Estimated by a model fitted to DFT

formula; method; work of separation [J/m²]
SnSe2(0001) deposited on Sr3Ti2O7(001); estimated r²SCAN+rVV10; 0.41
ZrSi2(021) deposited on TiB2(10-12); estimated r²SCAN+rVV10; 2.91
C2/m NbSb2(10-1) on P21/m NbSe3(001); estimated r²SCAN+rVV10; 0.49
CoPt(101) deposited on TaIr3(111); estimated r²SCAN+rVV10; 4.97